# A fitted model's guesses for materials that may not exist

Task: estimate the ML-r²SCAN+rVV10 with HSE06 band edges result for 1L-ZrSe2 on a silver(100) electrode (remark: this method failed a lab check).
Answer: φ_Bn 0.23 eV

Task: estimate the ML-r²SCAN+rVV10 with HSE06 band edges result for monolayer WSSe (Se side down) on Al(110) (remark: this method failed a lab check).
Answer: φ_Bn 0.69 eV

Task: estimate the ML-r²SCAN+rVV10 with HSE06 band edges result for monolayer Bi2Se3 on Ta(111) (remark: this method failed a lab check).
Answer: φ_Bn -0.42 eV

Q: What does ML-r²SCAN+rVV10 with HSE06 band edges give for 1L-ZrNCl on a tantalum nitride (110) electrode (remark: this method failed a lab check)?
A: The φ_Bn is -0.21 eV.

Task: estimate the ML-r²SCAN+rVV10 with HSE06 band edges result for 1L-MoS2 on a rhodium ditelluride electrode (remark: this method failed a lab check).
Answer: φ_Bn 0.81 eV

Task: estimate the ML-r²SCAN+rVV10 with HSE06 band edges result for monolayer BiOCl on Ti3C2Cl2 (remark: this method failed a lab check).
Answer: φ_Bn -0.02 eV

Q: What does ML-r²SCAN+rVV10 with HSE06 band edges give for 1L-antimonene on a ruthenium(10-10) electrode (remark: this method failed a lab check)?
A: The φ_Bn is 0.96 eV.

Task: estimate the ML-r²SCAN+rVV10 with HSE06 band edges result for 1L-GaSe on a ruthenium dioxide (110) electrode (remark: this method failed a lab check).
Answer: φ_Bn 2.09 eV

Q: What does ML-r²SCAN+rVV10 with HSE06 band edges give for 1L-TiS3 on a palladium(100) electrode (remark: this method failed a lab check)?
A: The φ_Bn is 0.30 eV.

Task: estimate the ML-r²SCAN+rVV10 with HSE06 band edges result for monolayer GeSe on Sn(100) (remark: this method failed a lab check).
Answer: φ_Bn 0.90 eV

Q: What does ML-r²SCAN+rVV10 with HSE06 band edges give for monolayer GaSe on Au(111) (remark: this method failed a lab check)?
A: The φ_Bn is 1.03 eV.

Q: What does ML-r²SCAN+rVV10 with HSE06 band edges give for 1L-phosphorene on a palladium(100) electrode (remark: this method failed a lab check)?
A: The φ_Bn is 0.48 eV.

Q: What does ML-r²SCAN+rVV10 with HSE06 band edges give for 1L-ZrNCl on a thallium(10-10) electrode (remark: this method failed a lab check)?
A: The φ_Bn is 0.13 eV.

Q: What does ML-r²SCAN+rVV10 with HSE06 band edges give for monolayer Sb2Te3 on Mo(100) (remark: this method failed a lab check)?
A: The φ_Bn is -0.17 eV.

Q: What does ML-r²SCAN+rVV10 with HSE06 band edges give for 1L-antimonene on a ruthenium(11-20) electrode (remark: this method failed a lab check)?
A: The φ_Bn is 1.01 eV.

Task: estimate the ML-r²SCAN+rVV10 with HSE06 band edges result for monolayer SnSe on CoSi2(111) (remark: this method failed a lab check).
Answer: φ_Bn 1.02 eV

Task: estimate the ML-r²SCAN+rVV10 with HSE06 band edges result for 1L-Bi2Se3 on a rhodium ditelluride electrode (remark: this method failed a lab check).
Answer: φ_Bn -0.38 eV

Task: estimate the ML-r²SCAN+rVV10 with HSE06 band edges result for 1L-BiOBr on a graphite electrode (remark: this method failed a lab check).
Answer: φ_Bn -0.17 eV

Task: estimate the ML-r²SCAN+rVV10 with HSE06 band edges result for 1L-MoS2 on a titanium disulfide electrode (remark: this method failed a lab check).
Answer: φ_Bn 1.61 eV

Task: estimate the ML-r²SCAN+rVV10 with HSE06 band edges result for 1L-WSe2 on a chromium(110) electrode (remark: this method failed a lab check).
Answer: φ_Bn 0.79 eV

Task: estimate the ML-r²SCAN+rVV10 with HSE06 band edges result for 1L-HfS2 on an iron(110) electrode (remark: this method failed a lab check).
Answer: φ_Bn 0.35 eV

Task: estimate the ML-r²SCAN+rVV10 with HSE06 band edges result for 1L-MoSSe (Se side down) on a Nb2CS2 electrode (remark: this method failed a lab check).
Answer: φ_Bn 1.73 eV

Q: What does ML-r²SCAN+rVV10 with HSE06 band edges give for 1L-BiOCl on a nickel monoaluminide (110) electrode (remark: this method failed a lab check)?
A: The φ_Bn is -0.01 eV.

Q: What does ML-r²SCAN+rVV10 with HSE06 band edges give for 1L-GeSe on a CuZn(110) electrode (remark: this method failed a lab check)?
A: The φ_Bn is 0.97 eV.